ML estimates

We ran ML-r²SCAN on orthorhombic VCrCo (Imma) and found that its plasma frequency is 3.29 eV.

When Ni6ZnAl (P-6m2) is calculated with ML-r²SCAN, the plasma frequency is 4.06 eV.

We ran ML-r²SCAN on orthorhombic TiFe14Ga (Cmmm) and found that its plasma frequency is 4.01 eV.

We ran ML-r²SCAN on La6Sr2Pd (R3m) and found that its plasma frequency is 1.52 eV.

When cubic MgPtAgAu (F-43m) is calculated with ML-r²SCAN, the plasma frequency is 7.45 eV.

When Mg4Ag5Zn (P4/mmm) is calculated with ML-r²SCAN, the plasma frequency is 7.97 eV.

We ran ML-r²SCAN on tetragonal Sc2Ni4GeSb3 (P-4m2) and found that its plasma frequency is 3.81 eV.

When tetragonal PdCu4Pt5 (P4/mmm) is calculated with ML-r²SCAN, the plasma frequency is 6.41 eV.

We ran ML-r2SCAN, from the Fermi surface on trigonal Co3Se4 (P3) and found that its ⟨ω_p⟩ is 0.97 eV.

When tetragonal ZrNiPt6 (P4/mmm) is calculated with ML-r²SCAN, the plasma frequency is 4.06 eV.

When Rh3MgAl2 (P4/mmm) is calculated with ML-r²SCAN, the plasma frequency is 5.26 eV.

When Ag5Br5F2 (P-1) is calculated with ML-r2SCAN+rVV10, the plasma frequency is 1.69 eV.